Predictions of a model fitted to DFT for materials that may not exist (not first-principles results):

When the interface between amorphous Si₀.₇Ge₀.₃O₂ and Ga₂AsSb is calculated with ML-r²SCAN with hybrid band edges (remark: a learned potential made the glass; this method failed a lab check), the electron tunneling barrier is 3.08 eV.